Estimates, from a fitted model

Columns: ML-estimated direct gap [eV]; ML-estimated relative permittivity; ML-estimated volume per atom V₀ [Å³]; ML-estimated Debye temperature θ_D [K]; ML-estimated formation enthalpy [eV/atom]
ZrSe₁.₈S₀.₂ | 1.36 39.0 25 224 -1.53
BrFeLa₂O₇ (P2₁/c) | 2.75 16.2 14.3 351 -2.28
RuGe4P4 | 1.63 19.6 17.8 454 -0.33
Bi₀.₇₁Sb₀.₂₉SeI | 1.39 44.5 32 130 -0.34
titanium nitride fluoride (TiNF) (R3̄m) | 2.62 37.5 11.2 573 -2.44
AgIn₀.₉₆Sn₀.₀₄O₂ | 2.94 10.0 14.5 293 -1.25
Ce0.25Sr0.75B6 (Pm-3m) | 0.72 12.7 10.4 761 -0.47
Ta0.5Hf0.5N0.18O1.82 | 3.41 29.0 11.9 421 -3.22
Fe₂HgS₄ | 1.12 16.4 21 219 -0.47
BaCs₂Cu₄Ge₄O₁₄ | 2.74 8.6 15.5 314 -1.75
Sn₀.₉₃Al₀.₀₇S | 1.37 32.6 25 220 -0.54
N₂ScSi | 2.84 15.6 10.9 766 -1.65
Tb₁.₄₉In₀.₅₁O₃ | 4.85 12.4 14.5 389 -3.38
Ni₀.₉₅Fe₀.₀₅WN₄ | 1.43 16.9 10.4 480 0.02
SnS₀.₅₄Te₀.₄₆ | 0.67 36.9 28 183 -0.40
Cs₂AgBiBr₅.₃₄I₀.₆₆ | 2.51 12.9 37 134 -1.23